# Predictions of a model fitted to DFT

ML-r²SCAN run on CoRuZnSn (P-43m) finished: lowest plasmon = 17 eV
ML-r²SCAN run on La4Zn3Ga (Pmm2) finished: lowest plasmon = 12 eV
ML-r2SCAN+rVV10 run on Y6Bi3Sb2Te (C2/m) finished: lowest plasmon = 1 eV
ML-r²SCAN run on Nb7As2S14 (P21) finished: lowest plasmon = 22 eV
ML-r2SCAN+rVV10 run on La3YSb3 (C2) finished: lowest plasmon = 13 eV
ML-r²SCAN run on La2LuZnIn (Cmmm) finished: lowest plasmon = 12 eV
ML-r²SCAN run on Ni4Zn3 (I4/mmm) finished: lowest plasmon = 13 eV
ML-r²SCAN run on La2Al2B9 (I4/mmm) finished: lowest plasmon = 16 eV